Compound; Method; Remark; Result
interface between amorphous Co0.6Ta0.4O1.6 and GaN; ML-r²SCAN with hybrid band edges; "a learned potential made the glass; this method failed a lab check"; electron injection barrier 1.48 eV
cubic CdTe(110) deposited on Ba4P2S(001) [I4/mmm], lattice match 2; ML-r²SCAN+rVV10 with HSE06 band edges; -; VBO (CdTe relative to Ba4P2S) -0.51 eV